# Properties predicted by machine learning for real and hypothetical materials (not first-principles results)

With ML-r2SCAN+rVV10, we obtain for the (102) facet of BaAg4S3 [No. 123] (from the bulk band edges) an E_vac − E_VBM of 4.62 eV. Calculations on the neutral gold vacancy in SrCa2Au3 [No. 123] (Au-rich growth conditions) with ML-DFT-r2SCAN yield an E_f of 1.24 eV. With ML-r2SCAN+rVV10 with HSE06 band edges, we obtain for Fm-3m NaF(100) on Pnma Sb2Se3(100) a valence band offset of NaF with respect to Sb2Se3 of -3.27 eV. With ML-RPBE, we obtain for the (010) facet of AgZn3ScSe5 [No. 6] a H adsorption energy (RPBE) of 1.19 eV. Calculations on Rb2LiIrF6 [Fm-3m] with ML-DFT-r2SCAN yield an estimated electronic band gap of 2.85 eV. With ML-HSE06 + SOC, we obtain for the interface of InxGa1−xN (x = 0.3125) with AlxGa1−xN (x = 0.625) on Al0.625Ga0.375N(0001) (remark: this method failed a lab check) a conduction band offset of Al0.625Ga0.375N with respect to In0.3125Ga0.6875N of 1.62 eV. With ML-DFT-r2SCAN, we obtain for NaPF6·H2O [No. 52] a mh* of 28.2 m_0. Calculations on a-ZrO2 covered by Ti3Nb, with 7 interfacial O atoms per nm² with ML-DFT-r2SCAN (remark: a learned potential made the glass; this method failed a lab check) yield a WF_eff of 3.71 eV. With ML-DFT-r2SCAN, we obtain for Ti and Fe on each other's sites in Zr2TiMn3Fe5 [P4/mmm] (charge: 0) a formation energy of a close antisite pair of -0.08 eV. With ML-r2SCAN+rVV10, we obtain for a bilayer of Ta2FeTe6 (remark: this method failed a lab check) a work of separation of 0.351 J/m². With ML-DFT-r2SCAN, we obtain for Ba3Be6Sn21P44 [C2] a static dielectric constant κ of 16.1. Calculations on the neutral aluminum vacancy in Dy2AlS [No. 194] (Al-rich growth conditions) with ML-DFT-r2SCAN yield an E_f of 1.78 eV.